Estimates for ideal, clean interfaces

P6222 NbGe2(0001) on Fm-3m GeTe(110) / estimated r²SCAN+rVV10 (remark: this method failed a lab check: work of separation) / work of separation 1.56 J/m²
RuAl(110) on top of ZrN(110) (rock salt type) / estimated r²SCAN+rVV10 (remark: this method has passed no lab check, and failed one on pairs that react) / work of separation 3.55 J/m²
BaMoO3(100)/Cu3Ge(001) stack / estimated r²SCAN+rVV10 / work of separation 1.66 J/m²
Co(0001) on top of TiAl-ended Ti3AlN(001) (antiperovskite type) / estimated r²SCAN+rVV10 (remark: this method has passed no lab check, and failed one on pairs that react) / work of separation 3.74 J/m²
Ir(111)/Zr5Al3C(0001) stack / estimated r²SCAN+rVV10 / work of separation 5.23 J/m²
Ti(10-11)/TcP3(100) stack / estimated r²SCAN+rVV10 (remark: this method failed a lab check: work of separation) / work of separation 4.78 J/m²
BaSiF6(11-20)/BaSnO3(110) stack / estimated r²SCAN+rVV10 / work of separation 0.56 J/m²
Ir(111)/BaZnO2(0001) stack / estimated r²SCAN+rVV10 (remark: this method failed a lab check: work of separation) / work of separation 1.25 J/m²
P63mc GaN(10-10) on I-42d MgSiAs2(100) / estimated r²SCAN+rVV10 / work of separation 1.76 J/m²
Ta3Al2C(100)/Ta2Se(001) stack / estimated r²SCAN+rVV10 / work of separation 1.36 J/m²
Zn(0001) on top of SrF2(111) (fluorite type) / estimated r²SCAN+rVV10 (remark: this method failed a lab check: a work of adhesion's change between two substrates) / work of separation 0.32 J/m²
TbHg(111)/LaSe(100) stack / estimated r²SCAN+rVV10 / work of separation 1.43 J/m²
Cr3Si(111)/MgI2(0001) stack / estimated r²SCAN+rVV10 (remark: this method failed a lab check: work of separation) / work of separation 0.45 J/m²
Tb(0001)/Nb2AlC(0001) stack / estimated r²SCAN+rVV10 / work of separation 3.43 J/m²
Nb5N6(10-10)/LuIr2(100) stack / estimated r²SCAN+rVV10 / work of separation 4.28 J/m²
PtTe(0001)/Ta2C(10-10) stack / estimated r²SCAN+rVV10 / work of separation 2.58 J/m²
CaBr2(010)/AlSb(100) stack / estimated r²SCAN+rVV10 / work of separation 0.49 J/m²
ScSe(100)/Ge(100) stack / estimated r²SCAN+rVV10 (remark: this method failed a lab check: work of separation) / work of separation 1.67 J/m²
ErAs(100)/YCu5(10-10) stack / estimated r²SCAN+rVV10 / work of separation 1.91 J/m²
MnIr(110)/Ir(100) stack / estimated r²SCAN+rVV10 / work of separation 5.64 J/m²
Ir2Si(100)/HoHg(110) stack / estimated r²SCAN+rVV10 / work of separation 3.74 J/m²
ZrW2(110)/Ba2ZnBi2(011) stack / estimated r²SCAN+rVV10 (remark: this method failed a lab check: work of separation) / work of separation 2.05 J/m²
I4/mmm TaNi2(112) on Fm-3m Ag(100) / estimated r²SCAN+rVV10 / work of separation 2.59 J/m²
NbB2(0001)/Al(111) stack / estimated r²SCAN+rVV10 / work of separation 4.05 J/m²